Machine-learning estimates, not calculations

We ran ML-estimated HSE on a Si–Ni defect pair (Si_{Al}–Ni_{i}) in w-aluminum nitride (remark: shallow levels aren't counted) and found that its transition level above valence band (+3/+2) is 0.44 eV.
We ran ML-HSE on a S–Sc defect pair (S_{O}–Sc_{Al}) in α-alumina (R-3c) and found that its binding energy (positive if they attract) (between neutral defects) is 0.14 eV.
When a B–Ta defect pair (B_{Hf}–Ta_{Hf}) in o-hafnium oxide (Pca21) is calculated with ML-HSE (remark: shallow levels aren't counted), the transition level above valence band (-1/-2) is 5.09 eV.
When migration of the Li_{Si}–V_{Si} pair in 4H-silicon carbide (q=+1) is calculated with ML-r²SCAN, the migration barrier is 4.23 eV.
When Mn migration by the interstitial mechanism in Ge (Fd-3m) (diamond-cubic, charge +2) is calculated with ML-predicted r²SCAN, the migration barrier is 0.51 eV.
We ran ML-estimated HSE on an Al–Lu defect pair (Al_{Ti}–Lu_{Ti}) in anatase titanium dioxide (I41/amd) (remark: shallow levels aren't counted) and found that its transition level below conduction band (+1/0) is 2.92 eV.
We ran estimated HSE on Ni on Ga's site next to interstitial K in wurtzite GaN (P63mc) (remark: shallow levels aren't counted) and found that its transition level below conduction band (+1/0) is 2.73 eV.
When a P–Na defect pair (P_{Si}–Na_{i}) in diamond cubic silicon (Fd-3m) is calculated with ML-estimated HSE, the binding energy (positive if they attract) (P_Si(+1) + Na_i(+1) → P_Si–Na_i(+2)) is -0.54 eV.
We ran ML-r²SCAN on migration of the He interstitial in wurtzite zinc oxide (q=+2) and found that its migration barrier is 1.1 eV.
When migration of the Ni interstitial in tetragonal zirconia (q=+3) is calculated with estimated r²SCAN, the migration barrier is 2.4 eV.